Estimated by a model fitted to DFT

compound & case & functional & remark & result \\
\hline
baddeleyite-type HfO2 & complex of substitutional In on the Hf sublattice and a missing Hf atom & ML-predicted HSE06 & shallow levels aren't counted & position of the +1/0 level above the VBM 0.66 eV \\
wurtzite GaN & 1NN complex of Ni on the Ga sublattice with P at a site normally held by N & ML-predicted HSE06 & shallow levels aren't counted & 0/-1 charge-state transition energy above the VBM 1.39 eV \\
4H-SiC & F on Si's site next to a vacancy of Si & ML-predicted HSE06 & shallow levels aren't counted & thermodynamic charge transition level (+2/+1) from the valence band 0.65 eV \\